Estimates for ideal, clean interfaces

When NaF(001) with a Pt(001) overlayer is calculated with ML-estimated r²SCAN+rVV10 (remark: this method failed a lab check: a work of adhesion's change between two substrates), the work of separation is 0.45 J/m². When the cubic RuAl(100)/cubic LaRh₂(110) interface is calculated with ML-estimated r²SCAN+rVV10, the work of separation is 4.29 J/m². When the B32 LiGa(100)/rutile-type RuO₂(110) interface is calculated with ML-estimated r²SCAN+rVV10, the work of separation is 2.77 J/m². We ran ML-estimated r²SCAN+rVV10 on the monoclinic Pd₅B₂(100)/monoclinic Ta₂O₅(100) interface (remark: this method failed a lab check: work of separation) and found that its work of separation is 1.75 J/m². When P63/mmc Be(10-10) on Im-3m Ta(110) is calculated with ML-estimated r²SCAN+rVV10, the work of separation is 4.73 J/m². We ran ML-estimated r²SCAN+rVV10 on the skutterudite IrAs₃(100)/stannite-type Cu₂CdGeTe₄(001) interface and found that its work of separation is 0.8 J/m². We ran ML-estimated r²SCAN+rVV10 on Pm-3m PdCu3(100) on P213 RhSi(100) and found that its work of separation is 3.02 J/m². We ran ML-estimated r²SCAN+rVV10 on the body-centered cubic Ra(110)/cubic La(100) interface and found that its work of separation is 0.87 J/m². We ran ML-estimated r²SCAN+rVV10 on the cubic Mo₃Ga(110)/β-Ta₂N(101̄0) interface and found that its work of separation is 5.06 J/m². We ran ML-estimated r²SCAN+rVV10 on La(111) on ThO2(110) (fluorite structure) (remark: this method failed a lab check: a work of adhesion's change between two substrates) and found that its work of separation is 1.46 J/m². We ran ML-estimated r²SCAN+rVV10 on YAlO₃(100) with a CoAl(110) overlayer (remark: this method failed a lab check: a work of adhesion's change between two substrates) and found that its work of separation is 1.5 J/m². We ran ML-estimated r²SCAN+rVV10 on the hexagonal TaB₂(101̄2)/monoclinic TiO(201̄) interface and found that its work of separation is 3.2 J/m². We ran ML-estimated r²SCAN+rVV10 on the 3C-Ag(111)/D03 Fe₃Si(110) interface and found that its work of separation is 2.56 J/m². When the cubic TiC(100)/tetragonal Nb₃Si₂(100) interface is calculated with ML-estimated r²SCAN+rVV10, the work of separation is 3.16 J/m². When the 3C-Ag(100)/face-centered cubic Pb(100) interface is calculated with ML-estimated r²SCAN+rVV10, the work of separation is 1.48 J/m². When the L12 Ni₃Si(100)/cubic AlP(100) interface is calculated with ML-estimated r²SCAN+rVV10 (remark: this method failed a lab check: work of separation), the work of separation is 3.8 J/m².